The following values are all machine-learning estimates of the named functional's results, rather than calculations or measurements. Some random noise has been added.

For reference, the ML-r2SCAN solute segregation energy (energy with the dopant at its preferred interface site less that with it in the semiconductor) for the Mo interstitial at the interface of Si(111) with an overlayer of LaOs2 (remark: an idealized interface) is -2.16 eV.
Property: relaxed separation energy per unit area; system: TiN(001)/OsO2(110) (rutile structure) with Cl at 0.40 monolayer coverage between film and substrate (remark: not checked against measurements); ML-r2SCAN value: about 0.3 J/m2.
Using ML-HSE06, we find that the pair binding energy for InGaAs2 (P-4m2) containing the Fe interstitial and F at a site normally held by As as nearest neighbours (remark: all defects neutral) is 1.1 eV.
At the ML-r2SCAN level, the work of separation after relaxation for Ag(001) in contact with SiO2(111) (α-cristobalite structure) across an interface containing 1.3e15 S atoms per square centimetre (remark: not checked against measurements) is about 0.2 J/m².
For one Se atom in place of a host Si atom placed at the TaRh3 (relaxed from COD 1537859)-on-Si(001) interface (remark: an idealized interface), the ML-r2SCAN best-site segregation energy (interface minus semiconductor interior) is about -1.4 eV.
Next is Si containing one Ru atom in an interstitial position attached to the Te2V complex, where ML-HSE06 puts the trap binding energy (last interstitial only, all species neutral, positive if trapped) at 1.9 eV.
Within the ML-r2SCAN approximation, the relaxed adhesion energy (work per area to split the interface, minimized over which surface keeps the impurity) for IrO2(110) (rutile structure) coated with Ni(111), with B at an areal density of 5.0 nm^-2 at the boundary (remark: not checked against measurements) takes the value 2.43 J/m².
For B substituting for Ge at the boundary between Ge(110) and a film of NiSi2 (remark: an idealized interface), the ML-r2SCAN segregation energy per atom (most stable interface position minus a position inside the semiconductor) is -0.7 eV.
Q: What is the ML-r2SCAN+rVV10 relaxed work of separation (cost per unit area of detaching the film, with the impurity on the more favourable face) for the Ru(0001)/fluorite-type CdF2(111) junction incorporating F at 12.6 atoms per nm² (remark: this method failed a lab check: a work of adhesion's change between two substrates)? A: about 0.3 J/m².
Within ML-HSE06, the pair binding energy for C substituting for In with the Y_In substitutional defect as its nearest neighbour in bixbyite In2O3 (remark: all defects neutral) comes to about 0.00 eV.
Note that the ML-r2SCAN+rVV10 relaxed work of separation for Al(111) on HfO2(101) (tetragonal zirconia structure) with 11.1 O atoms per square nanometre between them (remark: this method failed a lab check: a work of adhesion's change between two substrates) is 1.94 J/m2.
